Estimates, from a fitted model

Columns: ML-estimated lowest direct gap [eV]; ML-estimated fundamental band gap [electronvolts]; ML-estimated volume per atom [Å³]; ML-estimated bulk modulus B [GPa]
CuMgS2 | 1.71, 1.5, 19.04, 70
Ge4Se5Ni | 0.78, 0.8, 22.0, 45.4
Ti3Pb2I4N3Cl3 | 1.68, 1.3, 25.1, 30.2
Cs2AgBiBr0.8I5.2 | 2.03, 2.0, 42.4, 19.0
Cd0.4Zn0.6O [Fm-3m] | 3.09, 3.1, 11.30, 162
Ge0.49Sn0.51S | 1.46, 1.4, 22.6, 39.6
SnS0.98Se0.02 | 1.30, 1.1, 24.5, 35.0
AlP0.99Bi0.01 | 2.84, 2.3, 20.6, 90